Values estimated by a neural network

* Sr6Cu3Ge3P4S7 (space group No. 7), Cu vacancy defect, in the growth limit that most favours this defect: ML-r2SCAN with HSE06 band edges (remark: further charges may be stable) formation energy with the Fermi level at midgap 0.20 eV
* titanium trisulfide (TiS3) (space group No. 11), Se at the S position, in the growth limit that most favours this defect: ML-r2SCAN+rVV10 with HSE06 band edges (remark: further charges may be stable) formation energy with the Fermi level at midgap 0.27 eV